All results below come from a machine-learned surrogate that estimates what the named method would give; none is a calculation or measurement. Some random noise has been added.

The estimated HSE06 hybrid DFT result for the E_bind (isolated defects minus complex) for neutral defects of an Au–Sc defect pair (Auᵢ–Sc_Ge) in zinc-blende Si₀.₅Ge₀.₅ (ordered alloy phase) is 3.1 eV.
The entry for a film of CuAu (101) on Ti-terminated aluminium diboride-structured TiB₂ (0001) with 10.5 atoms of S per square nanometre at the interface (remark: this method has passed no lab check, and failed one on pairs that react) records the estimated r2SCAN+rVV10 interfacial work of separation as about 0.66 J/m2.
Within the estimated r2SCAN meta-GGA approximation, the work of separation (relaxed separated slabs minus the joined interface, per unit area, with the impurity on its preferred side) for the Rh (111)/Si₃N₄ (0001) (α-silicon nitride type) interface after the addition of B impurities at 5.8e14 cm⁻² (remark: not checked against measurements) takes the value 2.62 J/m2.
When gold in an interstitial position complexed with substitutional chlorine on the oxygen site in B1 MgO is treated with estimated HSE06 hybrid DFT, the E$_b$ for neutral pair from neutral constituents (positive = bound) is about 2.4 eV.
Turning to the W (110)-on-rock salt-structured ZrN (001) interface carrying F impurities at 9.5e14 cm⁻² (remark: not checked against measurements), the estimated r2SCAN meta-GGA relaxed adhesion energy (work per area to split the interface, minimized over which surface keeps the impurity) amounts to 0.5 J/m2.
This section concerns an extra Li atom between lattice sites at an interface site in the Sn/Si (111) stack (remark: an idealized interface), whose interface segregation energy (lowest-energy interface site minus semiconductor bulk site) in estimated r2SCAN meta-GGA is about -0.7 eV.
Applied to an extra Mo atom between lattice sites at an interface site in the Sb (arsenic type)/SiGe (001) stack (remark: an idealized interface), estimated r2SCAN meta-GGA gives the segregation energy (dopant energy at the best interface site minus that inside the semiconductor) as about -1.3 eV.
Checked the estimated r2SCAN meta-GGA relaxed work of adhesion for AgMg (110) on ilmenite-structured ZnTiO₃ (0001) with 7.9 H atoms per square nanometre where the two meet (remark: not checked against measurements) and got 1.35 J/m2.
For WGe₂ on Si (110) with a single F interstitial at the interface (remark: an idealized interface), the estimated r2SCAN meta-GGA interface segregation energy is about -1.1 eV.
[estimated r2SCAN+rVV10] The relaxed work of separation for the Tl (0001)/B-terminated aluminium diboride-structured TaB₂ (0001) interface with 5.4 atoms of O per square nanometre (remark: this method has passed no lab check, and failed one on pairs that react) is 1.42 J/m2.
Based on estimated HSE06 hybrid DFT, the neutral-pair binding energy for the B-on-Mo substitution directly beside the Ni_Mo substitutional defect in monolayer MoSe₂ is estimated at 1.8 eV.
For the segregation energy (minimum dopant energy over interface sites minus its energy within the semiconductor) for substitutional S at the boundary between Si (001) and a film of Ag₃Sn (remark: an idealized interface), the estimated r2SCAN meta-GGA value is -2.7 eV.
Estimated binding energy of the added interstitial for the O_i defect trapped by a monovacancy with four P substituted in its first shell in diamond-cubic Ge (Fd-3m) (remark: all defects neutral) (estimated HSE06 hybrid DFT): 1.32 eV.
Density functional theory with estimated r2SCAN meta-GGA puts the relaxed separation work (lower of the values for leaving the impurity on the film or on the substrate) for CrB-structured TaB (111) covered first with 0.50 ML of Si and then with NiAl (110) (remark: not checked against measurements) at about 1.82 J/m2.
We consider Sn (100) on MnP-structured PtSi (210) with 2.8 atoms/nm² of H where the two meet (remark: not checked against measurements), for which the estimated r2SCAN meta-GGA separation energy per unit area (after relaxation, impurity kept on the side that minimizes the energy) is about 0.8 J/m2.
Going by estimated r2SCAN meta-GGA, the work of separation after relaxation for a layer of Zn (0001) on a substrate of orthorhombic perovskite-structured LaScO₃ (100) with S at a coverage of 0.41 ML sandwiched between them (remark: not checked against measurements) should be 0.8 J/m2.
For the complex binding energy for neutral defects (isolated defects minus complex) of a complex of a Sn atom occupying a Zn lattice site and a H atom occupying a Se lattice site in zinc blende ZnSe, estimated HSE06 hybrid DFT yields 2.5 eV.
